Surrogate-model predictions for real and hypothetical materials (not first-principles results):

ML-r2SCAN meta-GGA predicts that Tm₄BS₃ (Cmmm) has a bulk modulus B of 99 GPa.
ML-r2SCAN meta-GGA predicts that TiAl2V6Fe16 (P4/mmm) has a bulk modulus B of 141 GPa.
ML-r2SCAN meta-GGA gives K₆Mg₂NiPd₁₆Pt₁₁ (R3m) a bulk modulus B of 100 GPa.
ML-r²SCAN+U gives Sr2CaZr3O9 (P4/mmm) a bulk modulus B of 161 GPa.
ML-r²SCAN+rVV10 predicts that YScGa₂ (Imm2) has a bulk modulus B of 76 GPa.
ML-GGA-PBEsol predicts that Mg₂Ag₂Zn (C2/m) has a bulk modulus B of 73 GPa.
ML-r2SCAN meta-GGA gives LiTlPbF6 (P312) a bulk modulus B of 56 GPa.
ML-r²SCAN+rVV10 predicts that KRb₆Na₂Pa₃Te₄Se₈ (P1̄) has a bulk modulus B of 23.9 GPa.
ML-r2SCAN meta-GGA predicts that YbCdNi₃Ge (I4₁/a) has a bulk modulus B of 117 GPa.
ML-r2SCAN meta-GGA predicts that Sc₂ZrRu₃ (P4/mmm) has a bulk modulus B of 166 GPa.
ML-r²SCAN+rVV10 predicts that CsAl2VP2O11 (Pm) has a bulk modulus B of 42.6 GPa.
ML-r2SCAN meta-GGA predicts that Cd₃BeS₄ (Pmn2₁) has a bulk modulus B of 68 GPa.
ML-r2SCAN meta-GGA gives MgCo₂Ge₂ (I4/mmm) a bulk modulus B of 117 GPa.
ML-r²SCAN+rVV10 predicts that Li₆MgPd₁₂ (R3̄) has a bulk modulus B of 112 GPa.
ML-r2SCAN meta-GGA gives Sc3Rh2Si3 (Cmcm) a bulk modulus B of 136 GPa.
ML-r2SCAN meta-GGA gives Zr₃Cu₂ (P4/mmm) a bulk modulus B of 116 GPa.
ML-r2SCAN meta-GGA gives TbFeON (R3m) a bulk modulus B of 146 GPa.
ML-r2SCAN meta-GGA predicts that Mg₁₄SnTe₁₆ (Imm2) has a bulk modulus B of 34.1 GPa.
ML-r2SCAN meta-GGA gives TeTaS₄ (P3m1) a bulk modulus B of 25.2 GPa.
ML-r2SCAN meta-GGA gives NbHfAgGa (F4̄3m) a bulk modulus B of 142 GPa.
ML-r²SCAN+rVV10 predicts that Cd₁₂GaAl₃Sb₈Te₁₀ (P2₁) has a bulk modulus B of 43.3 GPa.
ML-r²SCAN+rVV10 predicts that Ce₃Sb₄ (I4̄3d) has a bulk modulus B of 61 GPa.
ML-r²SCAN+rVV10 predicts that bismuth tetroxide (Pna2₁) has a bulk modulus B of 94 GPa.
ML-r2SCAN meta-GGA predicts that SrY₂Mg₂SnHg (P2₁/m) has a bulk modulus B of 46.8 GPa.